Compound  Space group  Method  Bulk modulus [GPa]
orthorhombic AuYSrSeS2  Cmcm  ML-r²SCAN+rVV10  53
tetragonal RuCo2Sr3  P4/mmm  ML-DFT-r2SCAN  33
triclinic ordered ZnSn0.0625Si0.9375N2  P1  ML-DFT-r2SCAN  211
monoclinic Ba2MgSi4SnP8  Pc  ML-DFT-r2SCAN  53